crystal & space group & method & G-modulus [GPa] \\
\hline
CH10AlFN2O6V2 & Cmcm & ML-r²SCAN+rVV10 & 21.3 \\
Mo$_4$Ti$_{14}$B$_4$C$_{17}$ & R-3m & ML-r2SCAN & 213 \\